Machine-learning estimates for possibly hypothetical materials

According to ML-r²SCAN+rVV10, Os(0001)/lithium niobate-structured LiTaO3(11−20) (remark: this method failed a lab check) has a work of separation of 1.79 J/m². At the ML-r²SCAN+rVV10 level, Al(001) on YF3(111) (β-YF3 structure) (remark: this method failed a lab check) shows a work of separation of 0.46 J/m². According to ML-r²SCAN+rVV10, AgMg(110)/C(001) (diamond type) (remark: this method failed a lab check) has a work of separation of 2.44 J/m². According to ML-r²SCAN+rVV10, Cu(001)/SiO2(100) (rutile type) (remark: this method failed a lab check) has a work of separation of 0.40 J/m². At the ML-r²SCAN+rVV10 level, Sb(0001)/rock salt-structured VN(110) (remark: this method failed a lab check) shows a work of separation of 1.16 J/m². At the ML-r²SCAN+rVV10 level, Co(0001)/tugarinovite-structured MoO2(100) (remark: this method failed a lab check) shows a work of separation of 1.93 J/m². At the ML-r²SCAN+rVV10 level, Tl(0001)/matlockite-structured LaOCl(001) (remark: this method failed a lab check) shows a work of separation of 0.29 J/m². At the ML-r²SCAN+rVV10 level, Re(0001)/FeSi-structured CoSi(110) (remark: this method failed a lab check) shows a work of separation of 4.19 J/m². According to ML-r²SCAN+rVV10, Au(001)/andalusite-structured Al2SiO5(101) (remark: this method failed a lab check) has a work of separation of 0.61 J/m². According to ML-r²SCAN+rVV10, Pb(111) on TiN(110) (rock salt structure) (remark: this method failed a lab check) has a work of separation of 1.65 J/m². According to ML-r²SCAN+rVV10, Cr(110) on MgWO4(010) (wolframite structure) (remark: this method failed a lab check) has a work of separation of 1.34 J/m². At the ML-r²SCAN+rVV10 level, Ir(001)/orthorhombic perovskite-structured YAlO3(010) (remark: this method failed a lab check) shows a work of separation of 2.34 J/m². According to ML-r²SCAN+rVV10, Ag(111) on Ca-ended CaSnO3(010) (orthorhombic perovskite structure) (remark: this method failed a lab check) has a work of separation of 0.75 J/m². According to ML-r²SCAN+rVV10, Sn(100) on N-ended Ti3AlN(001) (antiperovskite structure) (remark: this method failed a lab check) has a work of separation of 1.58 J/m². According to ML-r²SCAN+rVV10, CuAu(101) on LaInO3(100) (orthorhombic perovskite structure) (remark: this method failed a lab check) has a work of separation of 1.22 J/m². According to ML-r²SCAN+rVV10, Pb(111)/trigonal boria-structured B2O3(01−11) (remark: this method failed a lab check) has a work of separation of 0.22 J/m². According to ML-r²SCAN+rVV10, Cu3Au(111)/ThH2-structured Pt2Si(112) (remark: this method failed a lab check) has a work of separation of 2.92 J/m². At the ML-r²SCAN+rVV10 level, Ca(001)/rock salt-structured NaF(001) (remark: this method failed a lab check) shows a work of separation of 0.27 J/m². At the ML-r²SCAN+rVV10 level, CoAl(110) on C-ended W2C(110) (ζ-Fe2N structure) (remark: this method failed a lab check) shows a work of separation of 3.30 J/m². According to ML-r²SCAN+rVV10, Bi(0001)/rhenium trioxide-structured ReO3(110) (remark: this method failed a lab check) has a work of separation of 0.44 J/m². At the ML-r²SCAN+rVV10 level, Sb(0001)/orthorhombic perovskite-structured NaTaO3(120) (remark: this method failed a lab check) shows a work of separation of 0.21 J/m². According to ML-r²SCAN+rVV10, Pb(001) on Hf-ended SrHfO3(101) (orthorhombic perovskite structure) (remark: this method failed a lab check) has a work of separation of 0.58 J/m². At the ML-r²SCAN+rVV10 level, Bi(0001)/ThH2-structured Pt2Si(101) (remark: this method failed a lab check) shows a work of separation of 1.23 J/m². At the ML-r²SCAN+rVV10 level, Ba(110)/FeSi-structured RhSi(001) (remark: this method failed a lab check) shows a work of separation of 2.12 J/m².